Properties predicted by machine learning for possibly hypothetical materials (not calculations):

Task: estimate the ML-DD-RSH-CAM result for C substituting for N in Ba₂VN₃ in Cmce, #64 (remark: further charges may be stable).
Answer: (0/+1) defect level above the top of the valence band 0.59 eV

Q: What does an ML model of the study of adsorption in HSE06 (starting from r²SCAN's structures) give for the (131) surface of YCoB in Fmmm?
A: The energy of oxygen adsorption with the Heyd–Scuseria–Ernzerhof (HSE06) functional is -2.62 eV.

Task: estimate the ML-r²SCAN with HSE06's shift result for non-crystalline Hf₀.₉₃La₀.₀₇O₀.₇₇N₀.₈ (remark: a learned potential made the glass; this method failed a lab check).
Answer: predicted band gap energy by the Tauc method 3.19 eV

Q: What does ML-r²SCAN with HSE06 band edges give for As on Sn's site in BaAg2SnS4 in P3121 (remark: further charges may be stable)?
A: The (0/+1) defect level above the top of the valence band is 1.09 eV.

Q: What does ML-r2SCAN meta-GGA give for thallium in copper at 900 K?
A: The ΔG_seg (bulk → GB) is -0.72 eV.

Q: What does ML-r²SCAN+rVV10 give for Li₅Ag₂Bi₅Sb₅I₇ in P-1, #2?
A: The shear modulus of elasticity is 9.7 GPa.

Task: estimate the ML-HSE06 + SOC result for GaAs0.5625Sb0.4375/Ge0.90625Sn0.09375 on Si0.75Ge0.25(001) (remark: this method failed a lab check).
Answer: valence band offset (GaAs₀.₅₆₂₅Sb₀.₄₃₇₅ relative to Ge₀.₉₀₆₂₅Sn₀.₀₉₃₇₅) -0.23 eV

Task: estimate the ML-r²SCAN+rVV10 with HSE06 band edges result for monolayer ZrS2 on Mo(110) (remark: this method failed a lab check).
Answer: n-SBH 0.55 eV